HfO3 [P21/m, #11] was studied in ML-r2SCAN+rVV10, where its predicted Eg (direct) equals 3.41 eV. Within ML-DFT-HSE06, Cs2Li2TiS4 [P3c1, #158] is found to have a predicted Eg (direct) of 3.66 eV. Hf2CoNiO7 [C2/m, #12] was studied in ML-r2SCAN+U, where its predicted Eg (direct) equals 0.91 eV. Within ML-r2SCAN+rVV10, K7Li6Zr2Ga3I26Cl4 [I-4, #82] is found to have a predicted Eg (direct) of 1.95 eV.